# Surrogate-model predictions for known or invented materials (not calculations)

TbAl (space group Pnma), neutral Tb vacancy, Tb-rich
functional: ML-r2SCAN
defect formation energy: 2.96 eV

AgTe2Ni6 (space group C2/m)
functional: ML-r2SCAN
plasma frequency: 3.16 eV